At the ML-r2SCAN+rVV10 level, double-layer NiTl2Se4 (remark: this method failed a lab check) shows a separation work of 0.378 J/m^2. According to ML-DFT (r2SCAN), the (11-20) surface of GaAlSeS2 (P3c1) has an ionization potential of 6.35 eV. At the ML-r2SCAN+U level, In2CoTiO6 (Imm2) (remark: without LO-TO splitting) shows a highest optical phonon frequency at Γ of 691 cm⁻¹. At the ML-r2SCAN+rVV10 level, a-Hf–Zr–La–Nb–O (13 at.% Hf, 11.3 at.% Zr, 7.5 at.% La, 2.4 at.% Nb and 65.8 at.% O) (remark: a learned potential made the glass) shows a Young's modulus E of 120 GPa. At the ML-r2SCAN with HSE06 band edges level, a Hf-for-Lu substitution (Hf_Lu) in monoclinic Lu2GeSe5 (No. 14) (at the allowed chemical potentials that minimize its formation energy) (remark: further charges may be stable) shows an energy of defect formation with the Fermi level at the gap centre of 0.65 eV. At the ML-r2SCAN+rVV10 with HSE06 band edges level, Cmc21 Si2N2O(100) on I-42d CuGaS2(110) shows a VBM of Si2N2O relative to CuGaS2 of -1.97 eV. According to ML-r2SCAN+rVV10, an orthorhombic CdY2S4(001) slab (No. 62) (from the bulk band edges) has an ionization potential of 6.46 eV. According to ML-DFT (r2SCAN), SrCa5Mg4 (P4/mmm) has a resistivity ρ at 300 K of 16.2 uOhm cm. At the ML-r2SCAN+rVV10 level, orthorhombic Zr2Sb2S7 (No. 44) shows an enthalpy of formation of -1.06 eV atom⁻¹. At the ML-r2SCAN with HSE06 band edges level, a vacancy on the Pb sublattice (V_Pb) in cubic PbTe2 (No. 205) (at the allowed chemical potentials that minimize its formation energy) (remark: further charges may be stable) shows an energy of defect formation with the Fermi level at the gap centre of -0.59 eV. At the ML-DFT (r2SCAN) level, a tetragonal Fe13AlSn2(100) slab (No. 119) shows a workfunction of 4.42 eV. At the ML-r2SCAN+rVV10 level, Zn(0001) deposited on rock salt-structured NaF(001) (remark: this method failed a lab check) shows a work of interfacial separation per unit area of 0.31 J/m^2. At the ML-r2SCAN and r2SCAN+rVV10 level, triclinic SrC2O2N2H6I2 (No. 2) shows an optical dielectric constant of 2.98. According to ML-DFT (r2SCAN), tetragonal Na2GaBO4 (No. 82) (remark: without LO-TO splitting) has a highest optical phonon frequency at Γ of 966 cm⁻¹. At the ML-DFT (r2SCAN) level, a triclinic Al15Ag15Hg2S8O24(110) slab (No. 2) shows a γ_surf of 0.86 J/m^2. According to an ML model of a dielectric-dependent hybrid+SOC, the PbSnO3/YLuO3 interface on PbTiO3(001) (remark: this method failed a lab check) has a VBM of PbSnO3 relative to YLuO3 of 0.02 eV. According to ML-hybrid DFT (HSE06), a N-for-O substitution (N_O) in trigonal Fr3(TeO3)I (No. 143) (remark: further charges may be stable) has a (+1/0) charge transition level above the VBM of 1.19 eV. According to ML-DFT (r2SCAN), tetragonal SrCu6Au2Te3 (No. 99) has an enthalpy of formation of -0.27 eV atom⁻¹. At the ML-hybrid DFT (HSE06) level, tetragonal Mo2Ru4IrSn (No. 141) shows an estimated VBM–CBM gap of 0.00 eV. At the ML-DFT (r2SCAN) level, trigonal SrCd2F6 (No. 162) shows an optical dielectric constant of 2.23. According to ML-DFT (r2SCAN), monoclinic AsGa2CrS6 (No. 15) has a modulus of elasticity in shear of 30.7 GPa. At the ML-DFT (r2SCAN) level, a rhombohedral Zr2CoAl3(10-11) slab (No. 166) shows a workfunction of 3.70 eV. According to ML-DFT (r2SCAN), monoclinic BaLu6Ge7O24 (No. 11) has an effective mass of holes of 11.4 m0. According to ML-DFT (r2SCAN), a rhombohedral MgHfN2(0001) slab (No. 166) has a γ_surf of 1.97 J/m^2. At the ML-DFT (r2SCAN) level, Li2CaSiS4 (R-3c) (at 300 K) shows an isotopically pure lattice thermal conductivity of 2.29 W/(m K). According to ML-DFT (r2SCAN), a single molybdenum impurity atom in hexagonal Nb (niobium) (No. 194) has a ΔH_sol (elemental solute reference) of -0.08 eV. At the ML-r2SCAN+D3 level, amorphous Si9Sb12Se79 (remark: a learned potential made the glass) shows an estimated E_g (without band tails) of 1.43 eV. According to ML-DFT (r2SCAN), tetragonal Bi20Se3 (No. 123) has an estimated VBM–CBM gap of 0.00 eV. According to ML-r2SCAN with HSE06's shift, a-Zr–Hf–La–O–N (16.4 at.% Zr, 12.1 at.% Hf, 10.6 at.% La, 36.5 at.% O and 24.3 at.% N) (remark: a learned potential made the glass; this method failed a lab check) has an estimated Tauc bandgap E_g of 3.26 eV. According to ML-DFT (r2SCAN), ScSb (Pmmn) has an enthalpy of formation of -0.98 eV atom⁻¹. According to ML-r2SCAN with HSE06 band edges, P on Se's site in KCrCoHgSe4 (P63/m) (remark: further charges may be stable) has an acceptor ionization energy (0/−1) of 0.80 eV. At the ML-hybrid DFT (HSE06) level, a neutral vacancy on the O sublattice (V_O) in rhombohedral InNaO2 (No. 166) (under oxygen-rich conditions) shows an E_f of 4.66 eV.